# Values estimated by a neural network

| Compound | Symmetry | Functional | Result |
|---|---|---|---|
| monoclinic CoSbO2F2 | C2/c, no. 15 | ML-r2SCAN+U shifted to the HSE06 gap | photon energy at which the direct absorption coefficient reaches 1 μm⁻¹ 3.81 eV |
| triclinic C8H16Ge3In6O16 | P-1, no. 2 | ML-r2SCAN+U+rVV10 | elastic tensor component C12 23 GPa |
| SrMg2Si2 | P4/nmm | ML-r²SCAN | ε2 at 2 eV excluding the intraband (Drude) term 11.7 |
| tetragonal RhAg(100) | P4/nmm, no. 129 | ML-r²SCAN | mean of the two principal surface stresses (tension positive) 1.62 N/m |